Values estimated by a neural network for real and hypothetical materials

| Crystal | Space group | Theory | Average linear thermal expansion coefficient at 300 K [×10⁻⁶ K⁻¹] |
|---|---|---|---|
| Ba<sub>2</sub>MgAu | R3m, No. 160 | ML-r2SCAN meta-GGA | 18.7 |